Estimates, from a fitted model

Columns: ML-estimated volume per atom [Å³]; ML-estimated linear thermal expansion coefficient [10⁻⁶/K]; ML-estimated enthalpy of formation ΔH_f [eV/at.]; ML-estimated point of fusion [K]; ML-estimated Young's modulus [GPa]
tetragonal SrCd2ZnSe4 [I-4]: 26.5 11 -1.1 1300 48.9
Rb2AlAs2: 32.2 27 -0.67 1100 24.2
TiAs2H4O9: 10.83 14 -1.6 740 74
PH9PdC3Cl2: 12.25 28 -0.22 360 12.4
Na2LiAg3: 20.9 36 -0.06 620 27.1
ordered K0.5Na0.5MgPb2O5F: 13.67 13 -1.7 1300 109
RbH4C4O3N2Cl: 12.85 29 -0.68 520 17.2
orthorhombic CsNb4F11 [Pmma]: 14.75 16 -3.0 1200 73